Calculated results with some random noise added

We ran approximate HSE06 on the B_Si-V_O complex in quartz (SiO2) (space group P3221) and found that its fixed-charge binding energy for B_Si(-1) + v_O(0) → B_Si–v_O(-1) is -0.15 eV.

We ran approximate HSE06 on substitutional Sc on the Hf site immediately neighbouring the Nb-on-Hf substitution in m-HfO2 and found that its pair binding energy (Nb_Hf(+1) + Sc_Hf(-1) → Nb_Hf–Sc_Hf(0)) is 0.98 eV.

We ran approximate HSE06 on a complex of a Sb_Si substitution and a Ge vacancy in zinc-blende SiGe (an ordered alloy) (remark: Sb_Si–v_Ge(-2) can rearrange into a lower defect; Sb_Si–v_Ge can rearrange into a lower defect; v_Ge(-3) can rearrange into a lower defect) and found that its stabilization energy of the pair in Sb_Si(+1) + v_Ge(-3) → Sb_Si–v_Ge(-2) is 1.83 eV.

When a complex of Na substituting for Cd and the V_Te defect at nearest-neighbour separation in zinc-blende CdTe (space group F-43m) is calculated with approximate HSE06, the energy released by the reaction Na_Cd(-1) + v_Te(+2) → Na_Cd–v_Te(+1) is 0.52 eV.

We ran approximate HSE06 on a nearest-neighbor pair of a vacancy on the C site and substitutional O on the C sublattice in 3C-SiC (space group F-43m) and found that its pair binding energy (O_C(+2) + v_C(0) → O_C–v_C(+2)) is 1.26 eV.

We ran approximate HSE06 on the C_S-V_S pair in bulk 2H-WS2 and found that its binding energy (positive if they attract) (C_S(-1) + v_S(0) → C_S–v_S(-1)) is 0.6 eV.

When a nearest-neighbor pair of a vacancy on the Al site and a La atom occupying an Al site in α-Al2O3 is calculated with approximate HSE06 (remark: La_Al–v_Al(0) can rearrange into a lower defect; the host may rearrange around La_Al–v_Al(0); La_Al–v_Al can rearrange into a lower defect; v_Al can rearrange into a lower defect), the E_B (neutral) is 2.01 eV.

We ran approximate HSE06 on a complex of Hf in place of one Si atom and substitutional Si on the N sublattice in β-Si3N4 (remark: Hf_Si–Si_N(+4) may not be converged) and found that its binding energy (positive if they attract) (Hf_Si(0) + Si_N(+2) + 2 h⁺ → Hf_Si–Si_N(+4)) is 3.08 eV.

When a complex of the Al vacancy and the C-on-N substitution at nearest-neighbour separation in wurtzite AlN is calculated with approximate HSE06 (remark: C_N–v_Al(+2) can rearrange into a lower defect; C_N–v_Al(+2) may not be converged; C_N–v_Al can rearrange into a lower defect; v_Al can rearrange into a lower defect), the binding energy associated with C_N(+1) + v_Al(+1) → C_N–v_Al(+2) is 6.08 eV.

When Zr on Y's site next to a vacancy of Y in bixbyite Y2O3 is calculated with approximate HSE06, the pair binding energy for a Fermi level at the conduction band's bottom is 0.09 eV.

We ran approximate HSE06 on a nearest-neighbor pair of a nitrogen interstitial and a Ge_Si substitution in diamond cubic Si (space group Fd-3m) and found that its energy lowering upon pairing, Ge_Si(0) + N_i(-1) → Ge_Si–N_i(-1) is 0.25 eV.

We ran approximate HSE06 on a complex of substitutional germanium on the gallium sublattice and the oxygen vacancy in β-Ga2O3 and found that its binding energy (positive if they attract) (Fermi level at the conduction band's bottom) is 0.11 eV.

We ran approximate HSE06 on Cl in place of one S atom next to a W atom occupying a Mo site in 2H-MoS2 (space group P63/mmc) and found that its binding energy when E_F lies at mid-gap is -0.38 eV.

We ran approximate HSE06 on N substituting for O and a vacancy on the O sublattice side by side in rhombohedral LaAlO3 (space group R-3c) and found that its pair binding energy at total charge 0 is 0.61 eV.

When Ga on the Sn site paired with a H atom at an interstitial site in rutile SnO2 is calculated with approximate HSE06, the fixed-charge binding energy for Ga_Sn(0) + H_i(+1) → Ga_Sn–H_i(+1) is -0.01 eV.

When As substituting for N directly beside Zn at a site normally held by Ga in wurtzite GaN is calculated with approximate HSE06 (remark: As_N–Zn_Ga(+3) can rearrange into a lower defect; As_N–Zn_Ga can rearrange into a lower defect), the binding energy evaluated at the valence band's top is 1.52 eV.